Predictions of a model fitted to DFT for known or invented materials (not first-principles results).

With ML-r2SCAN and r2SCAN+rVV10, we obtain for americium iron iodide (AmFeI4) (space group I-4) a static k value of 8.
Calculations on NaLaTa2O7 (space group Imma) with ML-r²SCAN yield a static k value of 68.
With ML-r2SCAN and r2SCAN+rVV10, we obtain for erbium silver telluride (ErAgTe2) (space group P-421m) a static k value of 18.
Calculations on NiCoP4O12 (space group C2) with ML-r2SCAN+U, with HSE06's ε∞ yield a static k value of 6.0.